Estimates, from a fitted model

For each compound: ML-estimated Debye temperature [K]; ML-estimated heat of formation [eV/atom]
Rb₅O₃ | 170 -1.2
DyGa₅Pt | 290 -0.60
Zr2IrS | 280 -1.3
Ca₃Sb₄O₁₃ | 500 -2.3
Er₃Ga₂ | 230 -0.61
Mo₀.₉₇Tl₀.₀₃ | 430 0.03
LuAgAs₂ | 240 -0.73
Ce₂Ge₅Re₃ | 270 -0.50
Y₃Ti₅Sc₁₅O₃₇ | 610 -3.7
Cu₀.₀₅Zr₀.₈₅Si₀.₁₅Te₃ | 180 -0.72
Gd₄C₁₃Se₄O₁₂ (P1̄) | 260 -1.3
FeAu₅ (Cmmm) | 170 0.05
Co₂ZnTe₀.₆Mo₀.₄O₆ | 430 -1.5
Ge0.95Sn0.05S2 | 240 -0.44
SrSnSe2 | 210 -1.3
Cu₃Na₀.₃₆O₁₂Ru₄Sr₀.₆₄ | 510 -1.2
Fe₀.₉₅Co₀.₀₅Sb₂S₄ | 240 -0.37
Re4(As2O)3 | 260 -0.46
ReMo | 380 0.01
Fe₂GeRh (I4̄m2) | 340 -0.27
KPrGe | 210 -0.57
Ba0.7Sr1.3YIrO6 | 400 -2.6
BaTlGe | 170 -0.49
Er₀.₇Nd₀.₃Os₂ | 240 -0.27